According to ML-r²SCAN+rVV10, CaMo3Se4 (space group P-1) has a bulk modulus K of 64 GPa.
According to ML-DFT (r2SCAN), a crystalline Pd3ZrC4 gate electrode on ZrO2, interfacial oxygen 4.5 nm⁻² (remark: a learned potential made the glass; this method failed a lab check) has an effective gate work function φ_m,eff of 4.09 eV.
At the ML-DFT (r2SCAN) level, a RuGa/c-BN (001) Schottky junction shows an interfacial energy per unit area (γ_int) of 4.45 J/m^2.
At the ML-DFT (r2SCAN) level, BaMgSnBi (space group P4/nmm, No. 129) shows a plasma energy of 3.74 eV.
According to ML-HSEsol, RhAu4Cl5 (space group C2221, No. 20) has a static dielectric constant of 5.58.
According to ML-DFT (r2SCAN), the (011) surface of MgZn2(BO3)2 (space group P212121) has a specific surface energy of 0.92 J/m^2.
According to ML-r²SCAN+rVV10, Ag4In5Ga2(001) surface (space group P-1, No. 2) has a specific surface energy of 0.71 J/m^2.
At the ML-r²SCAN with HSE06 band edges level, P on Se's site in Nb2Pd3Se8 (space group Pbam) (remark: further charges may be stable) shows a transition level ε(−1/0) measured from the VBM of 0.43 eV.
According to ML-DFT (r2SCAN), the (110) surface of Sr2LaTa3O11 (space group Pn-3) has a specific surface energy of 1.23 J/m^2.
At the ML model of a learned potential level, amorphous Ti58Si33Tm9 oxynitride with 11% N shows a ρ_mass of 3.90 g cm⁻³.
According to ML-DFT (r2SCAN), amorphous Fe76Si17B7 (remark: a learned potential made the glass) has a mass density ρ_m of 6.98 g cm⁻³.
At the ML-r²SCAN with HSE06 band edges level, O on F's site in CaZnF4 (space group I41/a) (in the growth that favours it most) (remark: further charges may be stable) shows a defect formation energy at mid-gap of 1.65 eV.
According to ML-hybrid DFT (HSE06), FeSe4(VO4)6(01-12) surface (space group R-3, No. 148) (from the bulk band edges) has an ionization potential (IP) of 7.99 eV.
According to ML-DFT (r2SCAN), Y2AlN3 (space group Pnma, No. 62) has an electron band mass of 0.52 m0.
At the ML-r²SCAN+rVV10 with HSE06 band edges level, P63mc ZnO(0001)A on I4/mmm Ba2ZrS4(001) shows a valence band offset E_v(ZnO) − E_v(Ba2ZrS4) of -0.55 eV.
According to ML-DFT (r2SCAN), a WNi4/H-terminated diamond (111) Schottky junction has an interfacial energy per unit area (γ_int) of 1.44 J/m^2.
At the ML-DFT (r2SCAN) level, Mg2Pd21P6 (space group P42/mnm, No. 136) shows a plasma energy of 3.00 eV.
At the ML-r²SCAN+rVV10 level, K2NaNpS4 (space group P2/m, No. 10) shows a m_h of 4.1 m0.
At the ML-r²SCAN+rVV10 level, ZnHfZrTe2Se2 (space group P1, No. 1) (remark: without LO-TO splitting) shows a maximum zone-center phonon frequency (no LO-TO splitting) of 241 1/cm.
According to ML-DFT (r2SCAN), Ta4BeGa(001) surface (space group P4/mcc, No. 124) has a vacuum work function of 4.63 eV.
According to ML-DFT (r2SCAN), FePd5N (space group R-3m, No. 166) has a predicted band gap of 0.00 eV.
According to ML-DFT (r2SCAN), ZrSn2O6 (space group Pmn21, No. 31) has a formation energy of -2.48 eV atom⁻¹.
According to ML-DFT (r2SCAN), an ErGa3/InGaAs2 (110) Schottky junction has an interfacial energy per unit area (γ_int) of 0.33 J/m^2.
According to ML-r²SCAN+rVV10 with HSE06 band edges, orthorhombic perovskite YScO3 (001) with a face-centered cubic Pt (110) overlayer (remark: this method failed a lab check) has an n-type SBH of 4.13 eV.
At the ML-DFT (r2SCAN) level, a BiGa gate electrode on Al2O3, interfacial oxygen 7 nm⁻² (remark: a learned potential made the glass; this method failed a lab check) shows an effective gate work function φ_m,eff of 4.95 eV.
According to ML-DFT (r2SCAN), Hf and Ga on each other's sites in Hf5Ga3 (space group P63/mcm) (charge: 0) has a swap energy ΔE_swap for two nearby atoms of 2.74 eV.
At the ML-HSE06 on a learned potential's paths level, interstitial scandium (Sc_i) diffusion in scandium mononitride (space group Fm-3m, No. 225) (ion charge: 3, path: the easiest) shows a diffusion energy barrier of 1.40 eV.
At the ML-DFT (r2SCAN) level, CsAcNb2O7 (space group P4/mmm) shows a m_h of 2.86 m0.
According to ML-r²SCAN on a learned potential's paths, ruthenium vacancy diffusion in Ru6Ga5Ge (space group P-3m1, No. 164) (path: the easiest) has a diffusion energy barrier of 2.42 eV.
At the ML-r²SCAN+rVV10 level, HgSe (space group P3221) shows an average linear thermal expansivity at T = 300 K of 19.4 ppm/K.
At the ML-DFT (r2SCAN) level, BeHgP2S2 (space group P-1, No. 2) shows a static dielectric constant of 10.7.
According to ML-r²SCAN with HSE06's shift, amorphous Co68Y17P10Ca5 oxide (remark: a learned potential made the glass; this method failed a lab check) has a predicted Tauc bandgap E_g of 3.99 eV.